Estimates for ideal, clean interfaces

Compound  Method  Remark  Work of separation [J/m²]
cubic CuI(110) grown on tetragonal CuInSe2(110)  ML-estimated r2SCAN+rVV10  -  0.72
C(001) (diamond structure) covered by Ga(010)  ML-estimated r2SCAN+rVV10  this method failed its lab check  2.34
Cmcm ScSi(010) on P63/mmc Nb2GaC(0001)  ML-estimated r2SCAN+rVV10  -  3.12
rhombohedral CrI3(0001) grown on hexagonal CaIn2P2(0001)  ML-estimated r2SCAN+rVV10  -  0.47
cubic GeTe(100) grown on hexagonal BN(0001)  ML-estimated r2SCAN+rVV10  -  0.34
Fm-3m BaS(100) on Pnnm RuAs2(101)  ML-estimated r2SCAN+rVV10  -  0.78
VC(110) (rock salt type) covered by Hf(0001)  ML-estimated r2SCAN+rVV10  this method has passed no lab check, and failed one on pairs that react  5.9
cubic Ge(110) grown on tetragonal BaSrTi2O6(110) [perovskite (100)]  ML-estimated r2SCAN+rVV10  -  0.79
bcc Ta(110) grown on hexagonal Sc5Ge3(10-10)  ML-estimated r2SCAN+rVV10  -  3.86
cubic ScAl3(100) grown on cubic NaCl(100)  ML-estimated r2SCAN+rVV10  this method failed a lab check: work of separation  0.65
P63/mmc TiSe(10-10) on P6/mmm AlB2(10-12)  ML-estimated r2SCAN+rVV10  -  1.52
Pmmn Cu3Al(100) on R-3m RbHoSe2(10-11)  ML-estimated r2SCAN+rVV10  this method failed a lab check: work of separation  0.69
I41md NbAs(001) on Fm-3m ZrC(100)  ML-estimated r2SCAN+rVV10  -  5.24
Pnma Sr2Sn(001) on P4/nmm LaCuOSe(100)  ML-estimated r2SCAN+rVV10  -  1.27
Pb(001) on B2O3(01−11) (trigonal boria structure)  ML-estimated r2SCAN+rVV10  this method failed a lab check: a work of adhesion's change between two substrates  0.26
orthorhombic NiSi(001) grown on hexagonal AlN(11-20)  ML-estimated r2SCAN+rVV10  this method failed a lab check: work of separation  2.47